Within ML-r²SCAN, Cu₁₆K₃CsP₁₂O₄₈ [P1̄, triclinic] is found to have a spacing between the uppermost valence band and the next one of like spin of 0.01 eV. La₇CoTeAu₂Br₁₈ [R3̄, rhombohedral] was studied in ML-r2SCAN+rVV10, where its spacing between the uppermost valence band and the next one of like spin equals 0.01 eV. Within ML-r2SCAN+U, Mn₂SrF₆ [Pbcn, orthorhombic] is found to have a spacing between the uppermost valence band and the next one of like spin of 0.00 eV. Within ML-r2SCAN+U, TiMnF₆ [C2, monoclinic] is found to have a spacing between the uppermost valence band and the next one of like spin of 0.11 eV. Mn₆MgSrCl₁₆ [R3̄m, rhombohedral] was studied in ML-r2SCAN+U+rVV10, where its spacing between the uppermost valence band and the next one of like spin equals 0.01 eV. NpAgK₂O₄ [P2/m, monoclinic] was studied in ML-r²SCAN, where its spacing between the uppermost valence band and the next one of like spin equals 0.28 eV. Within ML-r2SCAN+U, Gd3CeO4I4 [Pmm2] is found to have a spacing between the uppermost valence band and the next one of like spin of 1.59 eV. Within ML-r2SCAN+U, Zn2Mo3O8 [P63mc] is found to have a spacing between the uppermost valence band and the next one of like spin of 0.00 eV.